Machine-learning estimates for real and hypothetical materials (not calculations):

[ML-r2SCAN+rVV10] monoclinic LaAgSnTe₃ (space group P2₁/m): phonon band centre = 88 cm^-1
[ML-r2SCAN] orthorhombic Ac₂Zr₄Al₇Ge₃C₃ (space group Fmmm): resistivity scaling figure of merit ρλ for the best axis = 24.6 ×10⁻¹⁶ Ω m²